Machine-learning estimates, not calculations

Crystal	System	Theory	Migration energy [eV]
AlN	Ag atom at an interstitial site, q = 0, wurtzite	ML-predicted HSE06	0.57